# Machine-learning estimates for materials that may not exist

Calculations on SrAg4P2 (R-3m) with ML-r2SCAN meta-GGA yield a shear modulus μ of 22.3 GPa.
With an ML model of a dielectric-dependent hybrid+SOC, we obtain for the junction between β-Ga₂O₃ and β-(AlₓGa₁₋ₓ)₂O₃ (x = 0.125) on β-Al₀.₅In₀.₂₅Ga₁.₂₅O₃(001) (remark: this method failed a lab check) a ΔEc (β-Al₀.₂₅Ga₁.₇₅O₃ relative to β-Ga₂O₃) of 0.18 eV.
With an ML model of a dielectric-dependent hybrid+SOC, we obtain for β-Al0.5In0.25Ga1.25O3/β-Al1.5Ga0.5O3 on β-In0.25Ga1.75O3(010) (remark: this method failed a lab check) a ΔEv (β-Al₀.₅In₀.₂₅Ga₁.₂₅O₃ relative to β-Al₁.₅Ga₀.₅O₃) of 0.23 eV.
With ML-r²SCAN+rVV10, we obtain for amorphous Ti86Pb14 oxide (remark: a learned potential made the glass) a formation energy relative to the pure elements of -3.12 eV per atom.
With ML-r²SCAN+rVV10, we obtain for the monolayer MoSi₂N₄/Sn (100) interface an unrelaxed work of adhesion of 0.32 J m⁻².
With ML-r²SCAN with HSE06 band edges, we obtain for P vacancy in ZnHgSn2P4 (I-4) (remark: further charges may be stable) an ε(0/-1) − Ev of 0.66 eV.
With ML-r²SCAN+rVV10, we obtain for P-3m1 TiTe2(0001) on Pca21 ZrO2(100) (remark: this method failed a lab check) a work of separation per unit area of 0.37 J m⁻².
With ML-r2SCAN meta-GGA, we obtain for largely disordered Lu3Mo on amorphous Al2O3 with 4.5 O/nm² between them (remark: a learned potential made the glass; this method failed a lab check) a metal gate effective work function of 3.19 eV.
With ML-r2SCAN meta-GGA, we obtain for MgCoCrO₄ (Pc) an electron effective mass of 2.51 m_e.
With ML-r²SCAN+rVV10 with HSE06 band edges, we obtain for Cmcm ZrGe2(010) on Fm-3m BaO(100) (remark: this method failed a lab check) an electron barrier height of 0.20 eV.
With ML-r²SCAN+U+rVV10, we obtain for CsCuO2 (Cmcm) a bulk modulus B0 of 35.0 GPa.
Calculations on zirconium incorporated on the calcium sublattice (ZrCa) in CaMgGe (Pnma) (optimal growth conditions for forming the defect) with ML-r²SCAN with HSE06 band edges (remark: further charges may be stable) yield a defect formation energy E^f for a mid-gap Fermi level of 1.02 eV.
Calculations on amorphous 44ZrO₂-34HfO₂-22GeO₂ (mol%) with ML-r²SCAN+rVV10 (remark: a learned potential made the glass) yield a density of 6.57 g cm⁻³.
Calculations on Hf and In on each other's sites in Hf₂InRu (P6₃/mmc) (charge: 0) with ML-r2SCAN meta-GGA yield an E_f (close antisite pair) of 1.34 eV.
Calculations on Y₂AlTe (R3̄m) with ML-HSE06 hybrid DFT yield a predicted bandgap of 0.00 eV.
Calculations on sodium incorporated on the calcium sublattice (NaCa) in calcium pyroniobate (Ca₂Nb₂O₇) (C2/m) with an ML model of the study of a defect (r²SCAN, against HSE06's band edges, with one trapped carrier's self-interaction removed) (remark: further charges may be stable) yield a formation energy of the defect with the Fermi level at mid-gap, under growth conditions that favour it of 0.47 eV.
Calculations on Fe(C₄H₄Br₈)(SCBr)₂·2H₂O (P1̄) with ML-r²SCAN and r²SCAN+rVV10 yield an ε∞ of 3.51.
With ML-r²SCAN+rVV10, we obtain for HfTiMo₄O₁₆ (P1̄) (remark: without LO-TO splitting) a highest-frequency Γ mode without LO–TO splitting of 1009 cm⁻¹.
With ML-r²SCAN with HSE06's shift, we obtain for amorphous Si59Mg33N8 oxide (remark: a learned potential made the glass; this method failed a lab check) a predicted optical band gap (Tauc) of 5.98 eV.
Calculations on Sr₄AlFe₂Si₆ (R3) with ML-r2SCAN meta-GGA yield an electrical resistivity at 300 K of 139 μΩ·cm.
Calculations on Sc₁₂Ni₆Cr (Im3̄) with ML-r2SCAN meta-GGA yield an ωp of 1.61 eV.
Calculations on niobium incorporated on the gallium sublattice (NbGa) in InGa₃N₄ (Cm) with ML-r²SCAN with HSE06 band edges (remark: further charges may be stable) yield an ε(0/-1) − Ev of 2.71 eV.
With ML-r2SCAN meta-GGA, we obtain for LaIr₂ in contact with Si (001), with segregated Sn an interfacial energy σ of -0.11 J m⁻².
Calculations on ScSnSb(111) surface (F4̄3m) with ML-r2SCAN meta-GGA yield a surface energy of 0.55 J m⁻².
With ML-r²SCAN+rVV10, we obtain for C2/m CoGe(100) on Fm-3m CaS(100) (remark: this method failed a lab check) a work of separation per unit area of 0.96 J m⁻².
Calculations on a-Si₀.₈Sc₀.₁₄Al₀.₀₆O₁.₃₁₂N₀.₃₉₂ with ML-r2SCAN meta-GGA (remark: a learned potential made the glass) yield a predicted Eg (with band tails) of 3.37 eV.
Calculations on SrTe2F10 (C2/c) with ML-r²SCAN+rVV10 yield a predicted bandgap of 5.59 eV.
Calculations on a GeSe (001) [Pnma]/InGaN₂ (010) [Pmc2₁] [wurtzite (10-10)] stack with ML-r²SCAN+rVV10 (remark: this method failed a lab check) yield a work of separation per unit area of 1.34 J m⁻².
With ML-r²SCAN+rVV10, we obtain for a Pb (111)/rock salt-structured KBr (110) stack (remark: this method failed a lab check) an interface separation energy of 0.26 J m⁻².
Calculations on K2NiGeO4 (Pc) with ML-r²SCAN+U yield an electron effective mass of 2.02 m_e.
Calculations on Sb(0001) on Y2Si2O7(110) (thortveitite structure) with ML-r²SCAN+rVV10 with HSE06 band edges yield an electron barrier height of 3.32 eV.
Calculations on Mo₁₂FeGa₃ (Pmmm) with ML-r2SCAN meta-GGA yield a bulk modulus B0 of 239 GPa.